Predictions of a model fitted to DFT for real and hypothetical materials.

1. SrTiF$_{6}$ (strontium fluorotitanate) (Fm$\bar{3}$m, cubic): ML-r²SCAN ΔH$_{f}$ -3.88 eV atom⁻¹
2. Cu$_{3}$NiS$_{4}$ (copper nickel sulfide) (I$\bar{4}$2m, tetragonal): ML-GGA-PBEsol electrical resistivity at 300 K 36.8 μΩ·cm